According to ML-HSE06+D3, Ge1 Ir1 O3 [R-3] has a magnetic moment of 0.000 μ_B/atom.
According to ML-r²SCAN+rVV10, Ag2 Hg1 Se4 Si1 [I-4] has a magnetic moment of 0.000 μ_B/atom.
At the ML-r2SCAN level, C12 N1 Sc20 Ta4 [P1] shows a magnetic moment of 0.010 μ_B/atom.
According to ML-r2SCAN, Ge2 N1 Ti6 [Fm-3m] has a magnetic moment of 0.001 μ_B/atom.
At the ML-r²SCAN+U+rVV10 level, O8 Si3 [Cmmm] shows a magnetic moment of 0.000 μ_B/atom.
According to ML-r2SCAN, K2 O8 Sn1 W2 [R-3m] has a magnetic moment of 0.000 μ_B/atom.
At the ML-r²SCAN+rVV10 level, Se5 Ti2 [P1] shows a magnetic moment of 0.000 μ_B/atom.
According to ML-r²SCAN+rVV10, Au7 La3 [Cmmm] has a magnetic moment of 0.000 μ_B/atom.
At the ML-r2SCAN level, Mg3 U1 [Pm-3m] shows a magnetic moment of 0.000 μ_B/atom.
At the ML-r²SCAN+rVV10 level, Rb2Se3S22 [C2] shows a magnetic moment of 0.000 μ_B/atom.
According to ML-r2SCAN, Ge8 Hf3 Sc3 [Pnma] has a magnetic moment of 0.000 μ_B/atom.
At the ML-r²SCAN+U+rVV10 level, Mg4 Mn2 O3 Se9 Te2 [Imma] shows a magnetic moment of 0.001 μ_B/atom.